ML estimates for real and hypothetical materials (not simulated directly)

Compound; Symmetry; Case; Functional; Lattice thermal conductivity [W/(m K)]
calcium nitride chloride (Ca₂NCl); R3̄m, #166; at 300 K; ML-r²SCAN; 7.0